Machine-learning estimates for materials that may not exist (not calculations)

- Fe6CoAs8Pd (space group P4/mmm): ML-DFT-r2SCAN absorption of a small sphere in water (700 to 1350 nm) 4.53 μm²/μm³